# Predictions of a model fitted to DFT for known or invented materials (not simulated directly)

[ML-PBEsol] Sn3Mn2Ti3Ge4 (Cm): room-temperature resistivity = 86 μΩ·cm
[ML-r²SCAN] changoite (Na2Zn(SO4)2·4H2O), (001)-oriented surface: E_vac − E_VBM = 7.16 eV
[ML-r²SCAN] Sr3U5Se15 (P4/mbm), Sr and U on each other's sites, charge: 0: ΔE for site exchange of a nearby atom pair = 1.43 eV
[ML-r²SCAN] a-SiTaAlOxNy (Si:Ta:Al = 49:35:16, O:N = 65:35) (remark: a learned potential made the glass): predicted electronic band gap taking tail states into account = 2.53 eV
[ML-DD-RSH-CAM with spin-orbit coupling] VAg3Te4 (P-43m): predicted bandgap = 1.36 eV
[ML-r²SCAN] TiN on 4H-SiC(000-1): interface energy = 1.19 J m-2
[ML-HSE06] BiSb3O9 (P2_1/m), Sb-site Sn (remark: further charges may be stable): (0/-) acceptor level above the valence band = 0.58 eV
[ML-r2SCAN with HSE06 band edges] Nb3In on c-BN(001) (remark: this method failed a lab check): Schottky barrier Φn = 3.42 eV